Values estimated by a neural network for real and hypothetical materials (not calculations):

When Rh5LaP [#123] is calculated with ML-r2SCAN, the single-crystal elastic constant C13 is 135 GPa.
We ran ML-r2SCAN on Ni4DySb2 [#136] and found that its single-crystal elastic constant C13 is 109 GPa.
We ran ML-r2SCAN on Pd2CaBa3O9 [#164] and found that its single-crystal elastic constant C13 is 82 GPa.
We ran ML-r2SCAN on Co3Cr4Zr2Dy3Si8 [#107] and found that its single-crystal elastic constant C13 is 66 GPa.